# ML estimates (not first-principles results)

Q: What does ML-DFT-r2SCAN give for Ta5AuCo4 (space group Cm, monoclinic)?
A: The E_form is -0.07 eV atom⁻¹.